Surrogate-model predictions

[ML-estimated HSE06] cubic scandium sesquioxide, Ni interstitial complexed with Cl replacing O (Niᵢ–Cl_O): binding energy for (Cl_O-Niᵢ)²⁻ formed from Cl_O⁻ + Niᵢ⁻ (positive = bound) = 0.74 eV
[ML-estimated HSE06] 4H-carborundum, Mg replacing C complexed with B replacing C (Mg_C–B_C): binding energy for (B_C-Mg_C)⁺ formed from B_C⁻ + Mg_C²⁺ (positive = bound) = 1.46 eV
[ML-predicted HSE06] α-quartz silicon(IV) oxide (P3₂21, trigonal), Li interstitial complexed with C replacing Si (Liᵢ–C_Si) (remark: shallow levels aren't counted): E(0/+) - E_VBM = 5.77 eV
[ML-HSE06] wurtzite aluminium nitride, Cl interstitial complexed with Ba replacing Al (Clᵢ–Ba_Al) (remark: shallow levels aren't counted): E(-/0) - E_VBM = 3.74 eV